Estimates for ideal, clean interfaces

When Au(100)/ZrC(100) is calculated with ML-predicted r²SCAN+rVV10, the separation work is 2.45 J/m2.
When PtGe2(110)/Co2FeAl(100) is calculated with ML-predicted r²SCAN+rVV10, the separation work is 3.6 J/m2.
We ran ML-predicted r²SCAN+rVV10 on Re(0001)/hexagonal BN(0001) (remark: this method failed a lab check: work of separation) and found that its separation work is 0.69 J/m2.
We ran ML-predicted r²SCAN+rVV10 on Bi4Se3(0001)/In6S7(100) (remark: this method failed a lab check: work of separation) and found that its separation work is 0.44 J/m2.